Estimated by a model fitted to DFT

1. α-quartz SiO2, Nb on the Si sublattice paired with the Sc_Si substitutional defect at nearest-neighbour distance: estimated HSE06 reaction energy gain for Nb_Si(+1) + Sc_Si(-1) → Nb_Si–Sc_Si(0) 1.22 eV